A fitted model's guesses for possibly hypothetical materials

Y3ThCu8 [Pmm2], (100) surface | ML-RPBE | adsorption energy of H by RPBE: -0.63 eV
Zn8Si [I4/mmm, No. 139], (301) face | an ML model of the study of adsorption in HSE06+D4 (starting from r2SCAN's structures) | adsorption energy of H by HSE06+D4: 0.13 eV
LiAl2C2 [P-3m1], (10-12) surface | ML-RPBE | adsorption energy of C by RPBE: 2.38 eV
Hf3TiRe8 [Cm], (20-1) surface | ML-RPBE | adsorption energy of H by RPBE: -0.82 eV
Ge2OF2 [C2/m, No. 12], (20-1) face | an ML model of the study of adsorption in HSE06+D4 (starting from r2SCAN+rVV10's structures) | adsorption energy of H by HSE06+D4: 1.35 eV
PtAg [Pm-3m, No. 221], (110) face | ML-BEEF-vdW, on RPBE's structures | adsorption energy of H by BEEF-vdW: -0.45 eV
Sc2Hf5TiN8 [P4/mmm, No. 123], (001) face | ML-BEEF-vdW, on RPBE's structures | adsorption energy of O by BEEF-vdW: -1.05 eV
Mg2RhPt2 [I4/mmm, No. 139], (101) face | an ML model of the study of adsorption in HSE06 (starting from r2SCAN's structures) | adsorption energy of CO by HSE06: -2.28 eV
Co24Ni5Ru5 [P2_1/m, No. 11], (10-1) face | an ML model of the study of adsorption in HSE06+D4 (starting from r2SCAN's structures) | adsorption energy of H by HSE06+D4: -0.84 eV
Pr2TeSe2 [Pnma, No. 62], (100) face | ML-BEEF-vdW, on RPBE's structures | adsorption energy of O by BEEF-vdW: 0.59 eV
SnW [Cmmm, No. 65], (010) face | an ML model of the study of adsorption in HSE06+D4 (starting from r2SCAN's structures) | adsorption energy of CO by HSE06+D4: -0.59 eV
GaTi3N4 [P3m1, No. 156], (0001) face | an ML model of the study of adsorption in HSE06+D4 (starting from r2SCAN's structures) | adsorption energy of H by HSE06+D4: -0.67 eV
Mn7B3 [Pnma, No. 62], (112) face | ML-r²SCAN | adsorption energy of H by r2SCAN: -0.89 eV
ZnSiSe [Pmn2_1, No. 31], (010) face | ML-RPBE | adsorption energy of CO by RPBE: -0.22 eV
Ti4NbGa3 [I4/mcm], (411) surface | ML-RPBE | adsorption energy of CH3 by RPBE: -0.26 eV
LaInBi2 [P6/mmm], (0001) surface | ML-RPBE | adsorption energy of C by RPBE: 3.92 eV
MnAl5 [P-62m, No. 189], (0001) face | ML-r²SCAN | adsorption energy of F by r2SCAN: -1.53 eV
PuO2Cl2 [Pnma, No. 62], (101) face | an ML model of the study of adsorption in HSE06+D4 (starting from r2SCAN+rVV10's structures) | adsorption energy of S by HSE06+D4: 0.95 eV
Fe5Hf4 [I4/mmm], (110) surface | ML-RPBE | adsorption energy of S by RPBE: -3.09 eV
UHfTa2N4 [R3m, No. 160], (01-18) face | ML-r²SCAN | adsorption energy of F by r2SCAN: -2.60 eV
Co3Ge2 [P4/mbm, No. 127], (110) face | an ML model of the study of adsorption in HSE06 (starting from r2SCAN's structures) | adsorption energy of H by HSE06: -0.59 eV
Ga5ScIn6 [Immm, No. 71], (013) face | ML-r²SCAN | adsorption energy of H by r2SCAN: 0.13 eV
Na4CrIr3S8 [Pn-3, No. 201], (111) face | ML-RPBE | adsorption energy of S by RPBE: -0.77 eV
Y2Co3S [P6_3/mmc, No. 194], (10-12) face | ML-RPBE | adsorption energy of N by RPBE: -1.25 eV